Estimated by a model fitted to DFT

{"compound": "HoNiSb(110)/MoO₃(100) interface", "method": "ML-estimated r2SCAN+rVV10", "work of separation [J/m^2]": 1.67}
{"compound": "V₂AlC(0001)/Sc₂O₂S(0001) interface", "method": "ML-estimated r2SCAN+rVV10", "remark": "this method failed a lab check: work of separation", "work of separation [J/m^2]": 2.02}
{"compound": "MoSi-terminated Mo₃Si(001) (A15 structure) with a Ba(110) overlayer", "method": "ML-estimated r2SCAN+rVV10", "remark": "this method has passed no lab check, and failed one on pairs that react", "work of separation [J/m^2]": 2.03}
{"compound": "P42/mnm CoGa3(001) on P63/mmc Pr(0001)", "method": "ML-estimated r2SCAN+rVV10", "work of separation [J/m^2]": 2.86}
{"compound": "ErMg(111)/Ge(111) interface", "method": "ML-estimated r2SCAN+rVV10", "remark": "this method failed a lab check: work of separation", "work of separation [J/m^2]": 2.65}
{"compound": "P63/mmc C(0001) on P-3m1 MgO2H2(0001)", "method": "ML-estimated r2SCAN+rVV10", "remark": "this method failed a lab check: work of separation", "work of separation [J/m^2]": 0.26}
{"compound": "CuS₂(110)/RuSi(110) interface", "method": "ML-estimated r2SCAN+rVV10", "remark": "this method failed a lab check: work of separation", "work of separation [J/m^2]": 2}
{"compound": "TiW(110) [bcc (110)]/CoSi₂(110) interface", "method": "ML-estimated r2SCAN+rVV10", "work of separation [J/m^2]": 4.81}
{"compound": "Imma Zn2SnO4(010) [spinel (110)] on Pnma LaYO3(100)", "method": "ML-estimated r2SCAN+rVV10", "work of separation [J/m^2]": 2.2}
{"compound": "Pm-3m PdCu3(110) on Pm-3m LaZn(100)", "method": "ML-estimated r2SCAN+rVV10", "work of separation [J/m^2]": 3.44}
{"compound": "LaCuO₃(01-12)/SnSe(010) (Cmcm) interface", "method": "ML-estimated r2SCAN+rVV10", "remark": "this method failed a lab check: work of separation", "work of separation [J/m^2]": 1.74}
{"compound": "TeO₂(101)/ZnSb₂O₆(100) interface", "method": "ML-estimated r2SCAN+rVV10", "work of separation [J/m^2]": 0.93}
{"compound": "PdAs₂(100)/RuAl(100) interface", "method": "ML-estimated r2SCAN+rVV10", "work of separation [J/m^2]": 4.26}
{"compound": "Pt₃Ge(112)/Hf(0001) interface", "method": "ML-estimated r2SCAN+rVV10", "work of separation [J/m^2]": 5.28}
{"compound": "I4/m Zr5Te4(110) on Fm-3m Ir(110)", "method": "ML-estimated r2SCAN+rVV10", "work of separation [J/m^2]": 3.02}
{"compound": "Pd₇Se₂(001)/MnSe(100) interface", "method": "ML-estimated r2SCAN+rVV10", "remark": "this method failed a lab check: work of separation", "work of separation [J/m^2]": 1.46}
{"compound": "Mo(110)/SrO(100) interface", "method": "ML-estimated r2SCAN+rVV10", "remark": "this method failed a lab check: work of separation", "work of separation [J/m^2]": 1.14}
{"compound": "Ag₃Sn(001)/Sb(0001) interface", "method": "ML-estimated r2SCAN+rVV10", "work of separation [J/m^2]": 0.65}
{"compound": "W-terminated WC(0001) (tungsten carbide structure) with a Co(0001) overlayer", "method": "ML-estimated r2SCAN+rVV10", "remark": "this method has passed no lab check, and failed one on pairs that react", "work of separation [J/m^2]": 5.42}
{"compound": "PbS(100)/VFeSb(110) interface", "method": "ML-estimated r2SCAN+rVV10", "work of separation [J/m^2]": 1.61}
{"compound": "Mo₂C(010)/CuBS₂(110) interface", "method": "ML-estimated r2SCAN+rVV10", "remark": "this method failed a lab check: work of separation", "work of separation [J/m^2]": 2.39}
{"compound": "Cmcm YGe(010) on P-421m AgYTe2(100)", "method": "ML-estimated r2SCAN+rVV10", "remark": "this method failed a lab check: work of separation", "work of separation [J/m^2]": 1.04}
{"compound": "Pnma Ni2Si(001) on P4/mmm TlAlF4(001)", "method": "ML-estimated r2SCAN+rVV10", "remark": "this method failed a lab check: work of separation", "work of separation [J/m^2]": 0.6}
{"compound": "TiSi₂(111) (C49 structure) with a Ce(001) overlayer", "method": "ML-estimated r2SCAN+rVV10", "remark": "this method has passed no lab check, and failed one on pairs that react", "work of separation [J/m^2]": 3.01}
{"compound": "Pm-3m NdB6(111) on P21/m TaSe3(10-1)", "method": "ML-estimated r2SCAN+rVV10", "work of separation [J/m^2]": 0.54}
{"compound": "ZrTe₃(001)/Mo₃Te₄(11-20) interface", "method": "ML-estimated r2SCAN+rVV10", "work of separation [J/m^2]": 0.26}
{"compound": "TiSb₂(110)/TaAs₂(20-1) interface", "method": "ML-estimated r2SCAN+rVV10", "work of separation [J/m^2]": 1.81}
{"compound": "WO₂(111) (tugarinovite structure) with an Au(111) overlayer", "method": "ML-estimated r2SCAN+rVV10", "remark": "this method has passed no lab check, and failed one on pairs that react", "work of separation [J/m^2]": 1.34}
{"compound": "SrO-terminated SrTiO₃(001) (cubic perovskite structure) with a Cd(0001) overlayer", "method": "ML-estimated r2SCAN+rVV10", "remark": "this method failed a lab check: a work of adhesion's change between two substrates", "work of separation [J/m^2]": 0.59}
{"compound": "Ti₆Ge₅(010)/AlB₂(0001) interface", "method": "ML-estimated r2SCAN+rVV10", "work of separation [J/m^2]": 2.81}
{"compound": "Tl(10-11)/Cs₂PtCl₆(111) interface", "method": "ML-estimated r2SCAN+rVV10", "remark": "this method failed a lab check: work of separation", "work of separation [J/m^2]": 0.41}
{"compound": "I4/mcm W5Si3(100) on Cmc21 WP2(010)", "method": "ML-estimated r2SCAN+rVV10", "work of separation [J/m^2]": 2.38}